Estimates, from a fitted model

Each compound, then its ML-estimated formation enthalpy [eV/atom]
Ge₃O₉SiSr: -2.5
orthorhombic Cd₂Ho₂S₅ (Pna2₁): -1.6
hexagonal zirconium trihydride (P6₃/mmc): -0.39
Cd₀.₁Ca₀.₉O: -3.1
Be2P6O17: -2.5
Nb₃P: -0.69
Bi₂Mg: -0.18
Zn2FeBr6: -1.0
AuF₆KZn: -2.0
B₂Co₅: -0.22
vanadium dioxide fluoride: -2.5
Pr4N2O3: -2.8
cubic KZr (Pm-3m): 0.20
H₅V: 0.07
BaCa₂Hf₂O₇: -3.6
Cu₀.₆Si₁.₄V: -0.40
Cs₂F₁₀Sn₂Ti: -3.0
Co₂O₈Ru₃: -1.2
Sc3Ge5: -0.70
BiCu₃F₁₆K₇: -2.6
Ru₂Yb: -0.26
Na₀.₁₉Ta₀.₈₁N: -1.2
Ga₂H₈Mg: 0.00
C₈F₅Mg₆O₂₄Rb₉: -2.4